# Machine-learning estimates for known or invented materials

Within ML-DFT-HSE06, the (001) facet of LiSiH4·H2N [P21/c] (from the bulk band edges) is found to have an E_vac − E_VBM of 6.41 eV.

Within ML-DFT-HSE06, the (110) surface of YNbO4 [I41/a] (from the bulk band edges) is found to have an E_vac − E_VBM of 7.53 eV.

Within ML-DFT-r2SCAN, the (0001) surface of TiGeF8 [R-3] (from the bulk band edges) is found to have an E_vac − E_VBM of 11.28 eV.

Within ML-DFT-HSE06, the (131) surface of BaBiO2Br [Cmcm] (from the bulk band edges) is found to have an E_vac − E_VBM of 5.76 eV.